* PdMnLi4O6 (Cm): ML-r2SCAN+U mean electron mass 1.95 m_e
* Gd2Ta3Tl2Zn8As3 (R3m), (0001) surface: ML-DFT-r2SCAN surface energy 0.71 J/m2
* RhNi4Nb (F-43m), (1 1 1) surface plane: ML-DFT-r2SCAN surface energy 2.48 J/m2
* B2AsF3 (P42/mcm): ML-DFT-r2SCAN energy of formation -1.74 eV/atom
* Pt48ReFe16Bi15 (Cm): ML-DFT-r2SCAN bulk modulus 130 GPa
* Rb2Cs4Ge3As6 (Cmm2): ML-DFT-HSE06 electronic permittivity 5.69
* Hf3Si2 (111)/SrCN2 (11-20): ML-r2SCAN+rVV10 (remark: this method failed a lab check) work of separation 1.37 J/m²
* Al2SiS (P42mc), lanthanum dopant on an aluminum site: ML-r2SCAN with HSE06 band edges (remark: further charges may be stable) transition level above valence band (+1/0) 0.46 eV
* Rh2LaSi2 (I4/mmm), single Rh ↔ Si site swap, charge: 0: ML-DFT-r2SCAN energy to exchange two nearby atoms 2.68 eV
* ZnCs2F4 (P21/m), (1 0 -3) surface plane, from the bulk band edges: ML-DFT-HSE06 ionization energy 7.87 eV
* SrMgSe2 (Pmc21), strontium-on-magnesium antisite, in the growth that favours it most: ML-r2SCAN with HSE06 band edges (remark: further charges may be stable) formation energy with Fermi level in mid gap 0.85 eV
* BeRb2K2As2 (R-3m), at 300 K: ML-r2SCAN+rVV10 isotopically pure lattice thermal conductivity 1.07 W/(m K)
* La9Dy3In4C4 (P63mc): ML-DFT-r2SCAN energy of formation -0.47 eV/atom
* LaGaN2 (I-42d): ML-DFT-HSE06 static permittivity 26.8
* Fe2Ga2Ta (P63/mmc): ML-DFT-r2SCAN estimated band gap 0.00 eV
* YAs2O4Br (P4/mmm): ML-DFT-r2SCAN electronic permittivity 5.28
* AgCu2PS4 (010) on an YCuO2 (11-22) substrate, lattice match 2: ML-r2SCAN+rVV10 with HSE06 band edges valence offset (film less substrate) 0.31 eV
* Zn2Ca6RbGe2N (P21/c): ML-r2SCAN+rVV10 energy of formation -0.57 eV/atom
* bismuth scandate (C2/c), (1 1 0) surface plane, from the bulk band edges: ML-DFT-r2SCAN ionization energy 5.49 eV
* iron(II) perrhenate (C2/m), (4 0 -1) surface plane, from the bulk band edges: ML-r2SCAN+U ionization energy 6.58 eV
* Li2Ca (P63/mmc): ML-DFT-r2SCAN estimated band gap 0.00 eV
* ZnIr4Ti5 (P4/mmm): ML-DFT-r2SCAN estimated band gap 0.00 eV
* Zr5BaO11 (P21/c): ML-DFT-r2SCAN (remark: without LO-TO splitting) top optical phonon 786 cm-1
* CuSbS (Pmn21), (2 1 0) surface plane: ML-DFT-r2SCAN work function 4.77 eV